InGaS3 in P1, triclinic; ML-r2SCAN; r2SCAN electronic dielectric constant: 5.54
Ba3Zn3S8O20 in P2_1/c, monoclinic; ML-r2SCAN; high-frequency relative permittivity: 2.99
Mg2Hg2OS3 in C2, monoclinic; ML-HSEsol; high-frequency relative permittivity: 5.21
NaIn2SnRu2ClF14 in P2_1, monoclinic; ML-HSE06; high-frequency relative permittivity: 2.62
SrCdPF in P4/nmm, tetragonal; ML-HSE06; high-frequency relative permittivity: 6.22
Pr2W3O12 in C2/c, monoclinic; ML-HSE06; high-frequency relative permittivity: 3.54
RbBa3TaO6 in R-3c, rhombohedral; ML-r2SCAN; r2SCAN electronic dielectric constant: 3.81
CuZnGaS3 in P21; ML-r2SCAN; high-frequency relative permittivity: 6.65
ZrSn(GdO3)2 in R-3, rhombohedral; ML-r²SCANh; high-frequency relative permittivity: 4.83
Mn5ZnNi6F24 in Fmm2, orthorhombic; ML-HSE06; high-frequency relative permittivity: 2.37
Cu2HgSiSe2S2 in Fmm2, orthorhombic; ML-r2SCAN; high-frequency relative permittivity: 9.4
AcInAg2Mo4O16 in Cm, monoclinic; ML-r2SCAN; r2SCAN electronic dielectric constant: 4.26
ZnMn3S7 in R-3, rhombohedral; ML-HSE06; high-frequency relative permittivity: 12.3
Sr4Sb2O in I4/mmm; ML-HSE06; high-frequency relative permittivity: 7.14
SrAg2GeS4 in I222; ML-r2SCAN; high-frequency relative permittivity: 6.12
CaMgF4 in P21/c; ML-r2SCAN; r2SCAN electronic dielectric constant: 2.04